Predictions of a model fitted to DFT for possibly hypothetical materials (not simulated directly):

When SnS2 monolayer/HfTe2 is calculated with ML-r2SCAN+rVV10 with HSE06 band edges (remark: this method failed a lab check), the φBn is 0.26 eV.